Predictions of a model fitted to DFT for real and hypothetical materials (not first-principles results).

[ML-HSE06 on a learned potential's paths] CdAg₂SiTe₂Se₂ (C2, #5), diffusion of interstitial Ag, ion charge: 1, path: the easiest: activation barrier for hopping = 0.18 eV
[ML-HSE06 on a learned potential's paths] ZnCa₂TeSe₂ (Cmc2₁, #36), diffusion of interstitial Se, path: the easiest: activation barrier for hopping = 0.44 eV
[ML-r2SCAN on a learned potential's paths] ScBiTe₃ (R3c, #161), Te vacancy migration, ion charge: -2, path: the easiest: activation barrier for hopping = 0.89 eV
[ML-r2SCAN on a learned potential's paths] Al₅Ga₂Sc₄ (P4̄n2, #118), Al vacancy migration, path: the easiest: activation barrier for hopping = 0.81 eV
[ML-r2SCAN+rVV10 on a learned potential's paths] AlAs (F-43m), Al migration by the interstitial mechanism, charge: 3, path: the easiest: activation barrier for hopping = 1.16 eV
[ML-r2SCAN on a learned potential's paths] W₂Y₄Si₃C₃ (P6₃/mcm, #193), Y vacancy migration, path: the easiest: activation barrier for hopping = 2.04 eV
[ML-r2SCAN on a learned potential's paths] Os2Al3 (I4/mmm), Al migration by the vacancy mechanism, path: the easiest: activation barrier for hopping = 0.95 eV
[ML-r2SCAN+rVV10 on a learned potential's paths] Si2Te3Se (I-4), Si migration by the vacancy mechanism, charge: 2, path: the easiest: activation barrier for hopping = 0.93 eV
[ML-r2SCAN on a learned potential's paths] Y2Co2CuBi4O12 (P2/m), Co migration by the vacancy mechanism, charge: 3, path: the easiest: activation barrier for hopping = 1.39 eV
[ML-r2SCAN on a learned potential's paths] Bi₂Ag₃RbCs₂ (R3̄m, #166), Cs vacancy migration, ion charge: 3, path: the easiest: activation barrier for hopping = 0.43 eV
[ML-r2SCAN on a learned potential's paths] Nb₃GaN₆ (Ia3̄, #206), diffusion of interstitial Nb, ion charge: 2, path: the easiest: activation barrier for hopping = 1.62 eV
[ML-r2SCAN on a learned potential's paths] Ga₂C₃N₆ (R3̄c, #167), Ga vacancy migration, ion charge: 3, path: the easiest: activation barrier for hopping = 1.51 eV
[ML-r2SCAN on a learned potential's paths] Cu₄Nb₃LuLi₄O₁₂ (P2₁2₁2₁, #19), O vacancy migration, ion charge: -2, path: the easiest: activation barrier for hopping = 0.85 eV
[ML-r2SCAN+rVV10 on a learned potential's paths] Cs₄SiS₄ (P4₂/nmc, #137), Cs vacancy migration, ion charge: 2, path: the easiest: activation barrier for hopping = 0.37 eV
[ML-HSE06 on a learned potential's paths] Zr₇Sr₂O₁₆ (R3̄, #148), Sr vacancy migration, ion charge: 2, path: the easiest: activation barrier for hopping = 1.36 eV
[ML-r2SCAN on a learned potential's paths] Au₂N₃ (P3̄m1, #164), diffusion of interstitial N, path: the easiest: activation barrier for hopping = 0.95 eV
[ML-r2SCAN on a learned potential's paths] YCoZn3 (Cmmm), Zn migration by the interstitial mechanism, path: the easiest: activation barrier for hopping = 0.27 eV
[ML-r2SCAN+rVV10 on a learned potential's paths] potassium tetrabromoplatinate(II) (K₂PtBr₄) (P4/mmm, #123), Br vacancy migration, ion charge: -1, path: the easiest: activation barrier for hopping = 0.53 eV
[ML-HSE06 on a learned potential's paths] ordered Mg₀.₅Cd₀.₅Te (P4̄m2, #115), Te vacancy migration, ion charge: -2, path: the easiest: activation barrier for hopping = 1.17 eV
[ML-r2SCAN on a learned potential's paths] Y₂PO₄F (C2/c, #15), F vacancy migration, ion charge: -1, path: the easiest: activation barrier for hopping = 1.08 eV
[ML-HSE06 on a learned potential's paths] Mo₂FeO₄ (Ima2, #46), O vacancy migration, ion charge: -2, path: the easiest: activation barrier for hopping = 1.00 eV
[ML-r2SCAN+U on a learned potential's paths] TaUK₂O₆ (Fm3̄m, #225), K vacancy migration, ion charge: 2, path: the easiest: activation barrier for hopping = 2.67 eV
[ML-r2SCAN on a learned potential's paths] ScPdP (F-43m), Sc migration by the vacancy mechanism, path: the easiest: activation barrier for hopping = 2.01 eV
[ML-r2SCAN on a learned potential's paths] Ba2Bi2O5 (Pnma), Ba migration by the vacancy mechanism, charge: 2, path: the easiest: activation barrier for hopping = 1.20 eV
[ML-r2SCAN on a learned potential's paths] calcium oxide (CaO) (Fm3̄m, #225), O vacancy migration, ion charge: -2, path: the easiest: activation barrier for hopping = 2.02 eV
[ML-r2SCAN on a learned potential's paths] VBaC (Cm, #8), C vacancy migration, path: the easiest: activation barrier for hopping = 1.87 eV
[ML-r2SCAN on a learned potential's paths] NaAlAgIO6 (R3), O migration by the vacancy mechanism, charge: -2, path: the easiest: activation barrier for hopping = 0.89 eV
[ML-HSE06 on a learned potential's paths] Tb₅O₁₀Te₂Cl₃ (C2/m, #12), Cl vacancy migration, ion charge: -1, path: the easiest: activation barrier for hopping = 0.82 eV
[ML-r2SCAN+rVV10 on a learned potential's paths] Bi2Te3 (R-3m), Bi migration by the vacancy mechanism, charge: 3, path: the easiest: activation barrier for hopping = 1.41 eV
[ML-r2SCAN+rVV10 on a learned potential's paths] strontium sulfide (SrS) (Fm3̄m, #225), S vacancy migration, ion charge: -2, path: the easiest: activation barrier for hopping = 1.86 eV
[ML-HSE06 on a learned potential's paths] lanthanum orthoantimonate (LaSbO₄) (P2₁/c, #14), O vacancy migration, ion charge: -2, path: the easiest: activation barrier for hopping = 0.65 eV
[ML-r2SCAN on a learned potential's paths] In₂AuSr₆ (P4₂/mnm, #136), diffusion of interstitial Sr, path: the easiest: activation barrier for hopping = 0.17 eV